Calculated results with some random noise added

- GaN, nitrogen vacancy next to a zinc dopant on a gallium site: approximate HSE06 complex binding energy (positive means attraction) for neutral defects 3.84 eV
- corundum (Al2O3), yttrium dopant on an aluminum site next to a lanthanum dopant on an aluminum site: approximate HSE06 (remark: some electrons of La_Al–Y_Al(-2) may be the host's own) complex binding energy (positive means attraction) for La_Al⁰ + Y_Al⁰ + 2 e⁻ → (La_Al–Y_Al)²⁻ 0.6 eV